Predictions of a model fitted to DFT (not first-principles results).

Crystal; Symmetry; Case; Functional; Remark; Result
Ag3Mo on a-Al2O3, interfacial oxygen 4.5 nm⁻²; -; -; ML-r2SCAN; "a learned potential made the glass; this method failed a lab check"; Φ_m,eff 5.3 eV
Cs2KGaSb2; Ibam; -; ML-r2SCAN+rVV10; -; CBM effective mass 0.8 m0
SnClBr; #2; -; ML-r2SCAN+rVV10; -; formation energy from the elements -1.0 eV per atom
C4H16Ga2FeN4S4; C2/c; -; ML-r2SCAN+rVV10; -; CBM effective mass 12 m0
FrLuCa4S6; #166; temperature: 300; ML-r2SCAN; -; average lattice thermal conductivity κ_L at 300 K without isotope scattering (Boltzmann transport equation, r2SCAN) 4 W m⁻¹ K⁻¹
ZnGaAlAs2S; P3m1; -; ML-HSE06; -; ε_inf 7.7
Pt (111)/single-layer PdS2; -; -; ML-r2SCAN+rVV10; -; ideal work of separation (unrelaxed) 1.5 J/m²
interface between Pt7Cu and AlN (10-10); -; -; ML-r2SCAN with HSE06 band edges; this method failed a lab check; electron Schottky barrier 3.4 eV
MgCuSn; Pnma; (011) surface; ML-r2SCAN; -; electron work function 3.9 eV
Cl impurity in Al at T = 400 K; -; -; ML-r2SCAN; -; grain boundary segregation free energy -1.4 eV
ZrTcGa(210) surface; #62; -; ML-RPBE; -; adsorption energy of atomic hydrogen at the GGA-RPBE level -0.8 eV
C4H12IP; #186; -; ML-r2SCAN+rVV10; -; hole effective mass 10 m0
dicalcium germanide(100) surface; #62; from the bulk band edges; ML-r2SCAN; -; ionisation energy 2.4 eV
HfTi7C8; Fm-3m; neutral Hf vacancy, Hf-rich; ML-r2SCAN; -; formation energy E_f 7.8 eV
BiPt3O8; P63mc; (0001) surface; ML-r2SCAN; -; electron work function 4.9 eV
Ti35NbGa21Ag7W8(001) surface; #47; -; ML-r2SCAN; -; electron work function 4.1 eV
hexagonal ScB2 (10-11)/tetragonal ZnCN2 (110); -; -; ML-r2SCAN+rVV10 with HSE06 band edges; this method failed a lab check; electron Schottky barrier 2.3 eV
AgK2PS4; #31; v(K); ML-HSE06; further charges may be stable; (-/0) CTL above the VBM 0.3 eV
Pb4InTe5; #12; -; ML-r2SCAN, from the Fermi surface; -; ⟨ħω_p⟩ 2.3 eV
Fm-3m Ag(111) on P43212 Cu2S(101); -; -; ML-r2SCAN+rVV10 with HSE06 band edges; this method failed a lab check; electron Schottky barrier 0.6 eV
monolayer SnSe2 on TiN(110); -; -; ML-r2SCAN+rVV10; -; ideal work of separation (unrelaxed) 3.5 J/m²
Cu3Ga3In; R3m; (01-15) surface; ML-RPBE; -; adsorption energy of atomic hydrogen at the GGA-RPBE level 0.2 eV
Ti6Nb4CrC5(10-11) surface; #194; -; ML-r2SCAN; -; γ_surf 2.5 J/m²
interface between YB2 and InP (100); -; -; ML-r2SCAN; -; energy per unit interface area 0.0 J/m²
ordered Ba0.8Sr0.2O; #166; -; ML-r2SCAN; -; formation energy from the elements -2.8 eV per atom
In16BiSbTe9C8; #5; -; ML-r2SCANh; -; predicted VBM–CBM gap 0.7 eV
non-crystalline Ge60S40; -; -; ML-r2SCAN+rVV10; a learned potential made the glass; formation energy -0.1 eV per atom
Am(BF4)2(001) surface; #12; -; ML-r2SCAN; -; ionisation energy 4.5 eV
Fm-3m Au(110) on P-3m1 HfSe2(0001); -; -; ML-r2SCAN+rVV10; this method failed a lab check; ideal work of separation 0.7 J/m²
MnSbS2Cl; #44; -; ML-r2SCAN+rVV10; -; formation energy from the elements -0.8 eV per atom
Al (110)/single-layer TiS3; -; -; ML-r2SCAN+rVV10; -; ideal work of separation (unrelaxed) 2.1 J/m²
KTaxSb1−xO3 (x = 0.5)/CaSnO3 interface (substrate: La0.5Bi0.5Al0.5Sc0.5O3(001)); -; -; an ML model of a dielectric-dependent hybrid with spin–orbit coupling; this method failed a lab check; valence band offset ΔE_v (positive if lower in the second layer) 0.1 eV